SrZr0.5Ti0.5O3–LaIn0.25Y0.75O3 heterointerface on a (001) KTaO3 substrate by an ML model of a dielectric-dependent hybrid+SOC (remark: this method failed a lab check) => barrier height for holes going from SrZr0.5Ti0.5O3 to LaIn0.25Y0.75O3 -0.17 eV
β-Al1.25In0.25Ga0.5O3–β-(Al0.375Ga0.625)2O3 heterointerface on a (001) β-Ga2O3 substrate by an ML model of a dielectric-dependent hybrid+SOC (remark: this method failed a lab check) => barrier height for holes going from β-Al1.25In0.25Ga0.5O3 to β-Al0.75Ga1.25O3 -0.16 eV